crystal, symmetry, theory, result
La₂Al₃Si₄, "Cmce, #64", ML-DFT (r2SCAN), plasma frequency 3.39 eV
Sc₁₂Ni₆Zn, "Im-3, #204", ML-DFT (r2SCAN), plasma frequency 1.65 eV
Zr₅Sc₅Al₃Ga₂, "P6₃/mmc, #194", ML-DFT (r2SCAN), plasma frequency 1.78 eV
Ca₃BiIr₂Pd₆Au₈, "P4/nmm, #129", "ML-r²SCAN, from the Fermi surface", mean plasma frequency 3.35 eV